Estimates, from a fitted model

Columns: ML-estimated fundamental band gap [eV]; ML-estimated highest phonon frequency [cm⁻¹]; ML-estimated Debye characteristic temperature [K]; ML-estimated rigidity [GPa]; ML-estimated Young modulus [GPa]
Ge1 O6 Re2 | 0.91 800 534 115 297
B1 O8 Sm1 Ta2 | 4.43 1200 429 72 185
Ag1 Br6 Cs2 Tb1 | 3.96 190 136 9.2 23.7
Eu1 Li1 Te2 | 1.05 200 174 15.9 39.9
S₀.₈O₀.₂ | 2.68 870 194 6.5 16.7
Ga1 In2 P3 S12 | 3.22 570 235 13.2 33.0
Y₂Si₁.₉Ge₀.₁O₇ | 6.93 1000 573 66 180
K₂Te₀.₆Se₀.₄ | 1.98 130 174 7.7 19.9
La3CuBSe7 | 1.90 560 237 29.1 75
Ag2 Al1 In1 Se4 | 1.88 360 188 15.5 43.0
GeAs₀.₁P₀.₉ | 0.99 380 317 31.2 76
Cd₀.₁₇Hg₀.₈₃Se | 0.54 190 153 15.1 40.2
LiNb₀.₁₄V₀.₈₆O₃ | 2.93 980 444 28.9 72
AgBiS1.99O0.01 (Fm-3m) | 0.85 260 182 18.2 46.4
Ho₁.₉₇Dy₀.₀₃Cu₂O₅ (Pna2₁) | 2.33 690 391 53 144
Cu₁.₉₁Bi₀.₀₉O | 2.24 600 182 10.9 27.7